Estimated by a model fitted to DFT

4H-SiC, B on Si's site next to Zn on Si's site; ML-estimated HSE06; binding energy (positive if they attract) (between neutral defects): 0.57 eV
alpha-quartz SiO2 (P3221), 1NN complex of an extra C atom between lattice sites with one F atom in an interstitial position; ML-estimated HSE06; binding energy (positive if they attract) (C_i(+1) + F_i(0) → C_i–F_i(+1)): 3.83 eV